AgGaPdO$_{4}$ (Imma, No. 74) | ML-HSE06 hybrid DFT | predicted bandgap: 1.3 eV
Zr$_{2}$Co$_{2}$Se$_{13}$Cl$_{12}$ (C2/m, No. 12) | ML-r2SCAN meta-GGA | predicted bandgap: 1.2 eV